## In0.5625Al0.4375As/Cd0.8125Mg0.1875Se grown on InP(110)
ML-HSE06 + spin-orbit coupling results
remark: this method failed a lab check
hole barrier from the first layer into the second: 0.72 eV

## In0.4375Ga0.5625As/In0.1875Al0.8125As0.75Sb0.25 grown on GaSb(001)
ML-HSE06 + spin-orbit coupling results
remark: this method failed a lab check
hole barrier from the first layer into the second: 0.19 eV

## In0.8125Ga0.1875As/In0.5625Ga0.4375As0.75Sb0.25 grown on InP(001)
ML-HSE06 + spin-orbit coupling results
remark: this method failed a lab check
hole barrier from the first layer into the second: -0.26 eV

## In0.8125Ga0.1875As0.5625P0.4375/InP grown on AlSb(001)
ML-HSE06 + spin-orbit coupling results
remark: this method failed a lab check
hole barrier from the first layer into the second: 0.21 eV